{"compound": "ZnNa2H2O", "space_group": "#36", "method": "ML-DFT-r2SCAN", "heat of formation [eV per atom]": -0.8}
{"compound": "amorphous zinc silicon oxide (Zn0.67Si0.33O1.33)", "method": "ML-r²SCAN+rVV10", "remark": "a learned potential made the glass", "Young modulus [GPa]": 81}
{"compound": "GaSb–a-Ba0.7Al0.3O1.15 interface", "method": "ML-r²SCAN with hybrid band edges", "remark": "a learned potential made the glass; this method failed a lab check", "CBO (Ba0.7Al0.3O1.15 relative to GaSb) [eV]": 1.9}
{"compound": "In2GeSe5", "space_group": "#7", "method": "ML-r²SCAN+rVV10", "heat of formation [eV per atom]": -0.5}
{"compound": "Sn3ON", "space_group": "#12", "method": "ML-DFT-r2SCAN", "bulk resistivity at room temperature [micro-ohm cm]": 50}
{"compound": "CuLiCO3", "space_group": "#14", "system": "hydrogen in an interstitial position (H_i)", "method": "ML-r²SCAN with HSE06 band edges", "remark": "further charges may be stable", "charge-state transition level (0/-) referenced to the VBM [eV]": 1.6}
{"compound": "W2Li2S7", "space_group": "#1", "method": "ML-DFT-r2SCAN", "heat of formation [eV per atom]": -0.8}
{"compound": "GaN–a-B0.5Si0.5O1.5N0.17 interface", "method": "ML-r²SCAN with hybrid band edges", "remark": "a learned potential made the glass; this method failed a lab check", "CBO (B0.5Si0.5O1.5N0.17 relative to GaN) [eV]": 4.3}
{"compound": "Zn2Sc6CO", "space_group": "#225", "method": "ML-DFT-r2SCAN", "heat of formation [eV per atom]": -1.1}
{"compound": "HfGeBr6", "space_group": "#146", "method": "ML-DFT-r2SCAN", "hole eff. mass [m0]": 2.1}
{"compound": "NaBiSn3P6O24 (01-12) surface", "space_group": "#146", "method": "an ML model of the study of adsorption in HSE06 (starting from r²SCAN's structures)", "HSE06 adsorption energy of H [eV]": -1.8}
{"compound": "1L-ZrS2/Y (0001)", "method": "ML-r²SCAN+rVV10 with HSE06 band edges", "remark": "this method failed a lab check", "electron barrier height [eV]": 0.4}
{"compound": "Ca2Ge3O8", "space_group": "#12", "system": "iron substitutional on germanium (FeGe)", "method": "ML-DFT-HSE06", "remark": "further charges may be stable", "charge-state transition level (0/-) referenced to the VBM [eV]": 1.9}
{"compound": "ordered In0.75Al0.25P", "space_group": "#215", "method": "ML-DFT-r2SCAN", "average linear thermal expansion coefficient at 300 K [ppm/K]": 5}
{"compound": "Bi (0001)–TeO2 (101) interface", "method": "ML-r²SCAN+rVV10", "remark": "this method failed a lab check", "interfacial work of separation [J m-2]": 0.3}
{"compound": "GaP (110) contacted by LaTe", "method": "ML-DFT-r2SCAN", "interface energy per unit area [J m-2]": 0.4}
{"compound": "MnPdSi", "space_group": "Pnma", "method": "ML-DFT-r2SCAN", "shear modulus μ [GPa]": 55}
{"compound": "Sr7Hf(BO3)6", "space_group": "R-3", "method": "ML-DFT-r2SCAN", "remark": "without LO-TO splitting", "highest phonon wavenumber at q = 0 (without LO–TO splitting) [1/cm]": 1345}
{"compound": "Be3Cd5Te8 (100) surface", "space_group": "#81", "method": "ML-DFT-r2SCAN", "surface energy σ [J m-2]": 0.3}
{"compound": "Nb2AlC2", "space_group": "Pnnm", "system": "(031) surface", "method": "ML-DFT-r2SCAN", "E_vac − EF [eV]": 3.9}
{"compound": "As3LiO", "space_group": "#221", "method": "ML-r²SCAN+rVV10", "bulk modulus B0 [GPa]": 73}
{"compound": "Sn5La12S28", "space_group": "#1", "system": "magnesium substitutional on lanthanum (MgLa)", "method": "ML-DFT-HSE06", "remark": "further charges may be stable", "charge-state transition level (0/-) referenced to the VBM [eV]": 0.5}
{"compound": "amorphous hafnium yttrium tantalum oxide (Hf0.72Y0.17Ta0.11O1.97)", "method": "ML-r²SCAN with HSE06's shift", "remark": "a learned potential made the glass; this method failed a lab check", "predicted E_Tauc [eV]": 5.2}
{"compound": "Pnnm In4Te3(100) on P63/mmc MoSe2(0001)", "method": "ML-r²SCAN+rVV10 with HSE06 band edges", "Ev(In4Te3) - Ev(MoSe2) [eV]": 0.7}